ML estimates (not calculations)

Calculations on Hf₄Mn₂In₅ (Pbam) with ML-r²SCAN yield an intraband plasma frequency of 2.62 eV.
Calculations on ZnPd₁₂Pt₃ (P4/mmm) with ML-r²SCAN yield an intraband plasma frequency of 4.92 eV.
With ML-r²SCAN, we obtain for LaRhAuSn2 (P4/nmm) an intraband plasma frequency of 4.42 eV.
With ML-r²SCAN, we obtain for La₂MnSc₃Sb₄ (P2₁/m) an intraband plasma frequency of 1.58 eV.
With ML-r2SCAN+U, we obtain for Cu₂MnV₃(PO₄)₆ (P1) an intraband plasma frequency of 0.27 eV.
With ML-r²SCAN, we obtain for CaRuSi₃ (I4mm) an intraband plasma frequency of 4.56 eV.
Calculations on Ga3Cu8Pd3Pt4 (P4/nmm) with ML-r²SCAN yield an intraband plasma frequency of 4.86 eV.
Calculations on Y₅PtAu₂ (Pbam) with ML-r²SCAN yield an intraband plasma frequency of 2.17 eV.
With ML-r²SCAN, we obtain for Sc2HfRh3Ge3 (Amm2) an intraband plasma frequency of 3.82 eV.
Calculations on BaNi2Ge (F-43m) with ML-r²SCAN yield an intraband plasma frequency of 4.63 eV.
Calculations on Sc4Fe3Ir3 (P4/nmm) with ML-r2SCAN+rVV10, from the Fermi surface yield an average plasma frequency ω_p of 2.55 eV.
Calculations on La5PdMn6 (Immm) with ML-r²SCAN yield an intraband plasma frequency of 2.10 eV.
With ML-r²SCAN, we obtain for ZrTi₂Cr₂CoC₄ (P-6m2) an intraband plasma frequency of 1.95 eV.
Calculations on CrPd₁₄Cu (P4/mmm) with ML-r²SCAN yield an intraband plasma frequency of 4.68 eV.
With ML-r²SCAN, we obtain for SrIrGe (Imm2) an intraband plasma frequency of 3.26 eV.
Calculations on TiCu2P2 (P63/mmc) with ML-r²SCAN yield an intraband plasma frequency of 2.46 eV.
Calculations on Rb₂NiMnS₄ (P4/nmm) with ML-r2SCAN+rVV10 yield an intraband plasma frequency of 1.66 eV.
With ML-r²SCAN, we obtain for CaRh₃In₂ (P6/mmm) an intraband plasma frequency of 4.73 eV.
Calculations on Li₅Y₃Ni₈Ge₇ (Pnma) with ML-r²SCAN yield an intraband plasma frequency of 2.71 eV.
With ML-r²SCAN, we obtain for Ta6SnGe (Pm-3) an intraband plasma frequency of 3.83 eV.
Calculations on Yb₄Ni₆Al₂₃ (C2/m) with ML-r²SCAN yield an intraband plasma frequency of 2.70 eV.
With ML-r²SCAN, we obtain for Hf₃Ta₃IrBi₂ (P-62m) an intraband plasma frequency of 2.84 eV.
With ML-r²SCAN, we obtain for Fe₄SiN₂S (P-6m2) an intraband plasma frequency of 1.88 eV.
With ML-r²SCAN, we obtain for Zn₃MgCu₄ (R-3m) an intraband plasma frequency of 8.89 eV.
Calculations on Ta₆MoGa (Pm-3) with ML-r²SCAN yield an intraband plasma frequency of 3.39 eV.
With ML-r²SCAN, we obtain for CaAlNi2Ag2 (P-3) an intraband plasma frequency of 4.62 eV.
Calculations on Cr₃BiS₈ (R-3m) with ML-r²SCAN yield an intraband plasma frequency of 1.69 eV.
With ML-r²SCAN, we obtain for Hf₂TiN₂ (C2/m) an unscreened plasma frequency ω_p from the r²SCAN functional of 3.35 eV.
Calculations on Sr₃Al (Pnma) with ML-r²SCAN yield an intraband plasma frequency of 1.33 eV.
Calculations on AlCoPt₂ (C2/m) with ML-r²SCAN yield an intraband plasma frequency of 4.95 eV.
With ML-r2SCAN+U, we obtain for Cr4Cu3W3O17 (P-421m) an intraband plasma frequency of 0.63 eV.
With ML-r²SCAN, we obtain for Y₆Ni₂ON (Fm-3m) an intraband plasma frequency of 2.79 eV.